* Ce3Fe3Ga8 [Immm]: ML-r²SCAN resistivity times mean free path along best axis 25.5 ×10⁻¹⁶ Ω m²
* Zr6ZnIn2Pd7 [P-62m]: ML-r²SCAN resistivity times mean free path along best axis 12.8 ×10⁻¹⁶ Ω m²
* Ti3OsIr [I4mm]: ML-r²SCAN resistivity times mean free path along best axis 16.7 ×10⁻¹⁶ Ω m²
* YZn2Ga14Co5 [Pmmm]: ML-r²SCAN resistivity times mean free path along best axis 15.7 ×10⁻¹⁶ Ω m²
* Ca3Gd2Al3Si5 [C2/c]: ML-r²SCAN resistivity times mean free path along best axis 29.2 ×10⁻¹⁶ Ω m²
* FeNi5Pd12 [Cmmm]: ML-r²SCAN resistivity times mean free path along best axis 8.9 ×10⁻¹⁶ Ω m²
* LaTi2Rh [P4/mmm]: ML-r²SCAN resistivity times mean free path along best axis 10.2 ×10⁻¹⁶ Ω m²
* Eu3Mg3Rh4SeS [I4/mmm]: ML-r²SCAN resistivity times mean free path along best axis 22.6 ×10⁻¹⁶ Ω m²
* HfPdSi [P4/mmm]: ML-r²SCAN resistivity times mean free path along best axis 47.9 ×10⁻¹⁶ Ω m²
* Sb8Si3Te4O [R-3m]: ML-r²SCAN+rVV10 resistivity times mean free path along best axis 137 ×10⁻¹⁶ Ω m²
* SrZn3Al2 [Cmcm]: ML-r²SCAN resistivity times mean free path along best axis 18.8 ×10⁻¹⁶ Ω m²
* MoVP [Pnma]: ML-r²SCAN resistivity times mean free path along best axis 10.3 ×10⁻¹⁶ Ω m²
* La4Te2O [I4/mmm]: ML-r²SCAN+rVV10 resistivity times mean free path along best axis 17.5 ×10⁻¹⁶ Ω m²
* MgCoAl3 [P21/m]: ML-r²SCAN resistivity times mean free path along best axis 11.9 ×10⁻¹⁶ Ω m²
* Sc4InTe2Se [P2/m]: ML-r²SCAN+rVV10 resistivity times mean free path along best axis 19.8 ×10⁻¹⁶ Ω m²
* LaCu2Mn9 [I41/amd]: ML-r²SCAN resistivity times mean free path along best axis 27.9 ×10⁻¹⁶ Ω m²
* Zr4MgC2Se [P-6m2]: ML-r²SCAN resistivity times mean free path along best axis 17.8 ×10⁻¹⁶ Ω m²
* Sr6CaPa4Te10O4 [P4/n]: ML-r²SCAN resistivity times mean free path along best axis 94 ×10⁻¹⁶ Ω m²
* Zr2Ta9Ti2Ni3 [P2]: ML-r²SCAN resistivity times mean free path along best axis 14.1 ×10⁻¹⁶ Ω m²
* Y12Zn9Si8Ni3AgPt3 [P21/m]: ML-r²SCAN resistivity times mean free path along best axis 22.0 ×10⁻¹⁶ Ω m²
* Sr2Pt4TaP3 [P-62m]: ML-r²SCAN resistivity times mean free path along best axis 20.7 ×10⁻¹⁶ Ω m²
* LaMg2Ca [P63/mmc]: ML-r²SCAN resistivity times mean free path along best axis 25.4 ×10⁻¹⁶ Ω m²
* Nb3ZrPt4 [P4/mmm]: ML-r²SCAN resistivity times mean free path along best axis 8.4 ×10⁻¹⁶ Ω m²
* SrPu6ScIn2Pd10 [P-3m1]: ML-r²SCAN resistivity times mean free path along best axis 24.1 ×10⁻¹⁶ Ω m²
* La2Co3PtAs4 [P-4m2]: ML-r²SCAN resistivity times mean free path along best axis 19.0 ×10⁻¹⁶ Ω m²
* Ni2HfSi [P63/mmc]: ML-r²SCAN resistivity times mean free path along best axis 9.9 ×10⁻¹⁶ Ω m²
* MnPd3Zn2 [P4/mmm]: ML-r²SCAN resistivity times mean free path along best axis 17.3 ×10⁻¹⁶ Ω m²
* Y2Cu4InSn3 [Cm]: ML-r²SCAN resistivity times mean free path along best axis 17.4 ×10⁻¹⁶ Ω m²
* Sc4C2S [Cmcm]: ML-r²SCAN resistivity times mean free path along best axis 23.3 ×10⁻¹⁶ Ω m²
* Ag7Au2 [P-31m]: ML-r²SCAN resistivity times mean free path along best axis 9.6 ×10⁻¹⁶ Ω m²
* Sm4Eu4NbPtRh2 [P1]: ML-r²SCAN resistivity times mean free path along best axis 33.5 ×10⁻¹⁶ Ω m²
* Ta14Ti2Bi2W [P21/c]: ML-r²SCAN resistivity times mean free path along best axis 14.3 ×10⁻¹⁶ Ω m²